Sr4Ca2Ga3Si12 (I4mm) was studied in ML-DFT-r2SCAN, where its unscreened Drude plasma energy equals 3.60 eV.
TlSrSeBr (R-3m, No. 166) was studied in ML-r2SCAN+rVV10, where its atomization energy per atom equals 3.75 eV per atom.
Within ML-r2SCAN+rVV10, the CuAl2(110)/zinc-blende BN(110) interface is found to have a shortest nearest-neighbour distance across the interface of 1.93 Å.
Within ML-DFT-HSE06, strontium titanium oxide (Sr2Ti7O16) (R-3, No. 148) is found to have a predicted smallest direct gap of 4.16 eV.
Within ML-r2SCAN+rVV10, Sr7P3N2 (Cmmm) is found to have an ε_2 at 2 eV excluding the intraband (Drude) term of 1.28.
Within ML-DFT-r2SCAN, cobalt scandium nitride (Co3ScN) (Pm-3m, No. 221) is found to have a degree of spin polarization of the current of 20 %.
Within ML-DFT-r2SCAN, lanthanum strontium iridium oxide (La2SrIrO6) (P2_1/c, No. 14) is found to have a valence-band separation E_v1 − E_v2 within the VBM spin channel of 0.002 eV.
Within ML-DFT-r2SCAN, erbium indium telluride (Er2InTe) (Cmcm, No. 63) is found to have an ε_2 at 0.75 eV excluding the intraband (Drude) term of 24.0.